{"formula": "Fm-3m Cu(110) on Pnma P2O5(100)", "xc": "ML-r2SCAN+rVV10 with HSE06 band edges", "remark": "this method failed a lab check", "Schottky barrier height for electrons [eV]": 0.70}